Estimated by a model fitted to DFT

## HfO2 (Pca21), Lu on Hf's site next to interstitial C
ML-predicted HSE06 results
energy lowering upon pairing, Lu_Hf(-1) + C_i(-2) → Lu_Hf–C_i(-3): -0.07 eV

## HfZrO4 (Pc), Mg on the Hf site beside Cu on the Zr site, an ordered alloy
ML-HSE06 results
remark: shallow levels aren't counted
-3/-4 level relative to the VBM: 2.2 eV

## alpha-quartz SiO2, single S atom replacing O in the first coordination shell of Hf substituting for Si
ML-HSE06 results
binding energy of the complex formed via Hf_Si(0) + S_O(+2) + 2 h⁺ → Hf_Si–S_O(+4): 2.55 eV

## rhombohedral perovskite LaAlO3, Mn interstitial as a nearest neighbour of the Cl interstitial
ML-estimated HSE06 results
pair binding energy at total charge +4: 0.03 eV

## diamond (C), Li interstitial neighboring substitutional vanadium
ML-predicted HSE06 hybrid DFT results
binding energy (positive if they attract) (Fermi level at mid-gap): 1.43 eV

## 4H-SiC, Mo substituting for C as a nearest neighbour of one N atom in place of a host C atom
estimated HSE06 results
remark: shallow levels aren't counted
location of ε(+1/0) above the valence band edge: 2.69 eV

## C-type Y2O3, Al substituting for Y directly beside the La-on-Y substitution
estimated HSE06 results
binding energy for E_F pinned at the conduction band's bottom: 0.14 eV

## beta-Ga2O3, substitutional Sn on the Ga site paired with the Cd-on-Ga substitution at nearest-neighbour distance
ML-HSE06 results
pair binding energy at total charge +1: 0.1 eV

## InP (F-43m), vanadium migration by the interstitial mechanism, zinc-blende, charge +2
surrogate DFT-HSE06 results
migration barrier: 1.43 eV

## wurtzite GaN, As_N substitution paired with Br at a N site
surrogate HSE06 results
energy gain upon As_N(0) + Br_N(0) → As_N–Br_N(0): 0.17 eV

## diamond cubic Si (Fd-3m), Au_Si-Mn_Si pair
ML-predicted HSE06 results
complex binding energy with E_F at the conduction band's bottom: 1.3 eV

## Al2O3 (R-3c), Fe migration by the interstitial mechanism, corundum, charge +4
ML-HSE06 results
migration barrier: 4.1 eV

## zinc-blende GaAs (F-43m), Ga-on-As substitution adjacent to the F-on-As substitution
ML-HSE06 results
complex binding energy, F_As(+2) + Ga_As(-2) → F_As–Ga_As(0): 1.41 eV

## wurtzite AlN (P63mc), C_N-Re_Al pair
ML-estimated HSE06 results
binding energy for C_N(0) + Re_Al(+2) → C_N–Re_Al(+2): 1.72 eV

## wurtzite ZnO, nearest-neighbor pair of Br substituting for O and an Al atom occupying a Zn site
ML-predicted HSE06 results
E_B (neutral): -0.83 eV

## fluorite CeO2, Si_Ce-Y_Ce complex
ML-HSE06 results
binding energy associated with Si_Ce(+1) + Y_Ce(0) → Si_Ce–Y_Ce(+1): 0.61 eV